# Properties predicted by machine learning for known or invented materials (not first-principles results)

We ran ML-DFT-r2SCAN on LaCuZnGa2 [Imm2] and found that its states at Fermi level with spin-orbit coupling is 0.409 per eV per atom.
When Sr2CaCuBi3Pd2 [P3m1] is calculated with ML-DFT-r2SCAN, the states at Fermi level with spin-orbit coupling is 0.338 per eV per atom.
We ran ML-DFT-r2SCAN on Mn2NiSc9 [P4/mmm] and found that its states at Fermi level with spin-orbit coupling is 0.84 per eV per atom.
When ZrTi4Mn5 [P4/mmm] is calculated with ML-DFT-r2SCAN, the states at Fermi level with spin-orbit coupling is 0.99 per eV per atom.